Machine-learning estimates, not calculations

formula  space group  case  functional  result
cubic Y2O3  Ia-3  C on O's site next to interstitial Cu  estimated HSE06  association energy for neutral pair from neutral constituents (isolated defects minus complex) 3.17 eV
zinc oxide  -  antimony-for-zinc substitution complexed with the nitrogen interstitial  ML-predicted HSE06  association energy for (Sb_{Zn}–N_{i})• from Sb_{Zn}• + N_{i}× (isolated defects minus complex) 1.4 eV